## a-SiC0.375N0.188 (1.516 g/cc)
ML-r2SCAN+rVV10 results
remark: a learned potential made the glass
formation energy: 0.20 eV/atom

## amorphous tantalum-germanium-arsenic (24 at.% Ta, 69 at.% Ge and 7 at.% As)
ML-r2SCAN+rVV10 results
remark: a learned potential made the glass
formation energy: 0.05 eV/atom

## amorphous B78N22
ML-r2SCAN results
remark: a learned potential made the glass
formation energy: -0.37 eV/atom

## amorphous Fe76W11La8P5 oxide
ML-r2SCAN+rVV10 results
remark: a learned potential made the glass
formation energy: -2.30 eV/atom

## a-Bi25.4Nb10.4O64.2
ML-r2SCAN+rVV10 results
remark: a learned potential made the glass
formation energy: -1.90 eV/atom

## cobalt-iron-zirconium-boron metallic glass (43 at.% Co, 28 at.% Fe, 8 at.% Zr and 21 at.% B)
ML-r2SCAN results
remark: a learned potential made the glass
formation energy: -0.06 eV/atom

## amorphous Sb25Se56Te19
ML-r2SCAN+rVV10 results
remark: a learned potential made the glass
formation energy: -0.06 eV/atom

## a-Ti16.1Si7.2Zr5.8La5.1O65.8
ML-r2SCAN+rVV10 results
remark: a learned potential made the glass
formation energy: -3.38 eV/atom

## amorphous hafnium-oxygen-hydrogen (65 at.% Hf, 9 at.% O and 26 at.% H, 2.113 g/cc)
ML-r2SCAN+rVV10 results
remark: a learned potential made the glass
formation energy: -0.67 eV/atom

## amorphous Ti63Sc37 oxynitride with 62% N
ML-r2SCAN+rVV10 results
remark: a learned potential made the glass
formation energy: -2.35 eV/atom

## amorphous Si53N28B19 oxynitride with 49% N
ML-r2SCAN+rVV10 results
remark: a learned potential made the glass
formation energy: -1.61 eV/atom

## amorphous Sb54Ge20Se26
ML-r2SCAN+rVV10 results
remark: a learned potential made the glass
formation energy: 0.02 eV/atom

## amorphous Ge30P67Al3
ML-r2SCAN+rVV10 results
remark: a learned potential made the glass
formation energy: 0.02 eV/atom

## a-Al29.6Mg8.4Y6.2O42.9N12.8
ML-r2SCAN+rVV10 results
remark: a learned potential made the glass
formation energy: -2.79 eV/atom

## amorphous Fe53Cr19Ta15Mo13
ML-r2SCAN results
remark: a learned potential made the glass
formation energy: 0.27 eV/atom

## a-Sn20.8In12Ge2.5O64.7
ML-r2SCAN+rVV10 results
remark: a learned potential made the glass
formation energy: -1.76 eV/atom